# Learned estimates of DFT results for real and hypothetical materials (not calculations)

| formula | space group | method | result |
|---|---|---|---|
| CoC4F2H4Cl2 | No. 14 | ML-r2SCAN+rVV10 | effective mass of electrons 37 m₀ |
| AuPd7P2 | No. 139 | ML-r2SCAN meta-GGA | plasma frequency 4.59 eV |
| Bi3Ga3Tl2O12 | No. 14 | ML-r2SCANh | low-frequency dielectric constant 31.7 |
| Ag2Ni5ZnAl4 | No. 63 | ML-r2SCAN meta-GGA | formation enthalpy -0.38 eV per atom |